README: all listed values are machine-learned estimates of what the stated method would give and should not be cited as calculations or measurements. Some random noise has been added.

Going by ML-estimated HSE06, the binding energy (drop in energy from two distant neutral defects to one neutral pair) for an interstitial Zn atom and Zr at an interstitial site side by side in AlN (P63mc) should be 0.3 eV.
Turning to the F-on-As substitution adjacent to one Se atom in place of a host As atom in In0.5Ga0.5As, with In and Ga in alternate (001) planes (the real alloy is mostly random), the ML-estimated HSE06 pair stabilization energy (energy saved by combining two neutral defects into a neutral complex) amounts to 0.3 eV.
Modelling an extra Zr atom between lattice sites adjacent to a single vanadium interstitial in SiO2 (P3221) with ML-estimated HSE06, one finds that the defect binding energy (pair and separate parts all uncharged, positive means bound) is 0.99 eV.
ML-estimated HSE06 puts the binding energy (drop in energy from two distant neutral defects to one neutral pair) for In0.5Ga0.5As, with In and Ga in alternate (001) planes (the real alloy is mostly random) with substitutional Be on the In site sitting right next to the O_As substitutional defect at about 0.45 eV.
Estimated defect binding energy (pair and separate parts all uncharged, positive means bound) for a defect pair in monolayer WSe2 with Ba occupying one W site next to the Ni adatom (ML-estimated HSE06): 2.2 eV.
Result for substitutional C on the Ga site next to an interstitial N atom in β-Ga2O3, ML-estimated HSE06 level, pair binding strength (energy by which the neutral pair lies below its separate neutral constituents): 3.4 eV.
For the neutral-pair binding energy of one Ta atom in place of a host Si atom immediately neighbouring substitutional Pt on the Si site in 3C-SiC, ML-estimated HSE06 yields 2.72 eV.
Within the ML-estimated HSE06 approximation, the binding energy (cost of moving the two defects far apart, all species neutral) for an extra Li atom between lattice sites with P occupying one Sb site as its nearest neighbour in zinc-blende GaSb takes the value 0.2 eV.
Evaluating the neutral-state binding energy for a single Ni interstitial immediately neighbouring a single B interstitial in SiC (F-43m) with ML-estimated HSE06 gives 2.0 eV.
In ML-estimated HSE06, the pair dissociation energy (energy needed to split the neutral pair into isolated neutral defects) associated with interstitial Ni next to Ni at a site normally held by Al in Al2O3 (R-3c) is 1.84 eV.
For zinc-blende ZnS containing As on the Zn sublattice and the Sb-on-S substitution as nearest neighbours (remark: all defects neutral), we find the ML-estimated HSE06 pairwise binding energy to be 3.4 eV.
Applied to the Ta interstitial and one O atom in an interstitial position side by side in zinc-blende InP, ML-estimated HSE06 gives the binding energy (cost of moving the two defects far apart, all species neutral) as about 2.4 eV.
The ML-estimated HSE06 functional places the pair binding energy (neutral charge states, negative if unbound) for a pair of adjacent defects in zinc-blende AlAs comprising the C_As substitutional defect and interstitial Li at 1.8 eV.
We report the ML-estimated HSE06 neutral-pair binding energy (positive when the pair is more stable than its separate neutral parts) for a single Pt atom replacing Ti directly beside H occupying one O site in TiO2 (I41/amd) as 1.47 eV.
In the case of the Nb-on-Al substitution with an interstitial S atom as its nearest neighbour in rhombohedral LaAlO3 (remark: all defects neutral), the pairwise binding energy from ML-estimated HSE06 is about 4.21 eV.
